## TiN(100) on a Sb2Se3(100) substrate, coincidence cell 2
ML-r2SCAN+rVV10 results
remark: this method failed a lab check
ideal work of separation (W_sep): 0.6 J/m2

## SrGd2O4(100) on a K3Bi(0001) substrate
ML-r2SCAN+rVV10 results
remark: this method failed a lab check
ideal work of separation (W_sep): 0.7 J/m2

## ThOTe(001) on a NiAl(110) substrate
ML-r2SCAN+rVV10 results
remark: this method failed a lab check
ideal work of separation (W_sep): 0.7 J/m2

## Ta(110) on a CaMg2As2(10-11) substrate
ML-r2SCAN+rVV10 results
remark: this method failed a lab check
ideal work of separation (W_sep): 1.5 J/m2

## P6/mmm ThIr5(10-10) on P63/mmc Ru(0001)
ML-r2SCAN+rVV10 results
remark: this method failed a lab check
ideal work of separation (W_sep): 4.8 J/m2

## Ti5Si3(10-10) on an In2O3(110) substrate
ML-r2SCAN+rVV10 results
remark: this method failed a lab check
ideal work of separation (W_sep): 4.1 J/m2

## hexagonal Co(0001) on a Ba2PbO4(001) substrate
ML-r2SCAN+rVV10 results
remark: this method failed a lab check
ideal work of separation (W_sep): 1.3 J/m2

## ScN(100) on a ZnGa2O4(111) substrate, coincidence cell 3
ML-r2SCAN+rVV10 results
remark: this method failed a lab check
ideal work of separation (W_sep): 2.1 J/m2

## As2Te3(001) on a Cu2ZnSiS4(010) substrate
ML-r2SCAN+rVV10 results
remark: this method failed a lab check
ideal work of separation (W_sep): 0.3 J/m2

## monoclinic MoTe2(001) on a MgGeP2(001) substrate
ML-r2SCAN+rVV10 results
remark: this method failed a lab check
ideal work of separation (W_sep): 0.4 J/m2

## MgO2H2(0001) on a Pb2ZrTiO6(100) [perovskite (110)] substrate
ML-r2SCAN+rVV10 results
remark: this method failed a lab check
ideal work of separation (W_sep): 0.6 J/m2

## Nb21S8(100) on a CaO(100) substrate
ML-r2SCAN+rVV10 results
remark: this method failed a lab check
ideal work of separation (W_sep): 1.2 J/m2